Task: estimate the ML-r2SCAN, quasi-harmonic to first order result for Y$_3$AlN (#221).
Answer: mean linear thermal expansion at 300 K by r2SCAN 8.2 10⁻⁶/K

Q: What does ML-DFT-r2SCAN give for Co4Cr5O19 (P-1)?
A: The mean linear thermal expansion at 300 K is 10.6 ppm/K.

Q: What does ML-DFT-r2SCAN give for Ca$_3$Sc$_{21}$In$_8$Ni$_4$ (#156)?
A: The mean linear thermal expansion at 300 K is 11.5 ppm/K.

Q: What does ML-r2SCAN+rVV10 give for Zr$_2$InCu$_8$AgTe$_{10}$ (#2)?
A: The mean linear thermal expansion at 300 K is 13.8 ppm/K.

Q: What does ML-r2SCAN, quasi-harmonic to first order give for BaV$_3$O$_8$ (#11)?
A: The mean linear thermal expansion at 300 K by r2SCAN is 9.5 10⁻⁶/K.

Q: What does ML-r2SCAN, quasi-harmonic to first order give for WNiB (#62)?
A: The mean linear thermal expansion at 300 K by r2SCAN is 6.2 10⁻⁶/K.

Q: What does ML-DFT-r2SCAN give for Eu(O$_2$)$_3$ (#15)?
A: The mean linear thermal expansion at 300 K is 31.7 ppm/K.

Q: What does ML-r2SCAN+U give for BaMo$_2$O$_4$ (#53)?
A: The mean linear thermal expansion at 300 K is 6.7 ppm/K.